Neural-network predictions for possibly hypothetical materials (not calculations):

With ML-r²SCAN+rVV10, we obtain for amorphous K<sub>27</sub>S<sub>47</sub>Ga<sub>16</sub>Sn<sub>10</sub> (remark: a learned potential made the glass) an E of 25.8 GPa.

With ML-r²SCAN with hybrid band edges, we obtain for 4H-SiC covered by a-YO<sub>1.52</sub>N<sub>0.65</sub> (remark: a learned potential made the glass; this method failed a lab check) an electron barrier height of -0.15 eV.

With ML-DFT (r2SCAN), we obtain for a-SiO<sub>2</sub>/(Al,V)O<sub>x</sub>/a-HfO<sub>2</sub> (Al:V = 75:25 in the interlayer) (remark: a learned potential made the glass; this method failed a lab check; the HfO2 is largely crystalline) a threshold voltage shift of 0.123 V.

Calculations on tetragonal Mo<sub>7</sub>N(103) in I4/m, no. 87 with ML-DFT (r2SCAN) yield a work function of 4.06 eV.

Calculations on amorphous 52.3ZrO<sub>2</sub>–16.3In<sub>2</sub>O<sub>3</sub>–31.4MgO (mol%) with ML-DFT (r2SCAN) (remark: a learned potential made the glass) yield an ε<sub>s</sub> of 18.5.

With ML-HSE06+SOC, we obtain for Al0.3125Ga0.6875Sb/In0.25Al0.1875Ga0.5625As on InAs(110) (remark: this method failed a lab check) a valence band offset E<sub>v</sub>(Al<sub>0.3125</sub>Ga<sub>0.6875</sub>Sb) − E<sub>v</sub>(In<sub>0.25</sub>Al<sub>0.1875</sub>Ga<sub>0.5625</sub>As) of 0.40 eV.

With an ML model of a dielectric-dependent hybrid+SOC, we obtain for SrZrO3/PbHf0.75Ti0.25O3 on SrSnO3(001) (remark: this method failed a lab check) a conduction band offset E<sub>c</sub>(PbHf<sub>0.75</sub>Ti<sub>0.25</sub>O<sub>3</sub>) − E<sub>c</sub>(SrZrO<sub>3</sub>) of -1.31 eV.

Calculations on tetragonal CuS (cupric sulfide) in P4/nmm, no. 129 with ML-r²SCAN+rVV10 yield an enthalpy of formation of -0.18 eV atom⁻¹.